Estimated by a model fitted to DFT

| formula | theory | remark | interfacial work of separation [J/m2] |
|---|---|---|---|
| Fd-3m NdPt2(110) on P42/mnm MnF2(100) | ML-estimated r2SCAN+rVV10 | this method failed a lab check: work of separation | 1.73 |
| cubic TiTc(100) on a tetragonal In(001) substrate | ML-estimated r2SCAN+rVV10 | - | 3.16 |
| tetragonal Y₂BiO₂(103) on an orthorhombic Ta₅B₆(111) substrate | ML-estimated r2SCAN+rVV10 | - | 2.28 |
| cubic Ta(100) on a rhombohedral MgCN₂(011̄2) substrate | ML-estimated r2SCAN+rVV10 | this method failed a lab check: work of separation | 1.7 |